Estimates, from a fitted model

Columns: ML-estimated enthalpy of formation [eV/atom]; ML-estimated polycrystalline bulk modulus [GPa]; ML-estimated shear modulus [GPa]; ML-estimated melting temperature [kelvins]; ML-estimated highest optical phonon frequency [cm^-1]
V$_3$C$_2$ -0.58 274 162 2497 711
K2SnI6 [P21/c] -0.97 11.2 4.59 650 179
TmO2 -3.43 180 80 2390 789
Fe$_5$Cl$_3$ -0.57 41.6 19.3 1015 370
Ce$_5$Si$_4$ -0.76 61 32.2 1595 321
ZrCo$_2$Ge -0.60 173 80 1776 241
MoFe$_2$Sn 0.02 166 73 1561 250
Lu$_3$Fe$_5$S$_{12}$ -1.18 65 30.2 1452 376
ZnB2F8 [P21/c] -2.95 20.4 16.8 466 1108
AsF$_3$ [P6$_3$] -2.19 8.9 6.6 300 691
Tb$_6$Si$_4$Ag$_8$S$_{21}$ -1.21 63 24.5 1326 520
GeBi$_2$ 0.02 41.3 15.9 577 160
Y11Al9Pd4 -0.70 77 41.5 1496 287
Ce$_4$TeS$_3$Cl$_4$ -2.48 60 28.0 1593 291
Sm$_3$TlO$_6$ -3.04 142 54 2101 573
Zn(InO$_2$)$_2$ -1.89 168 62 2098 620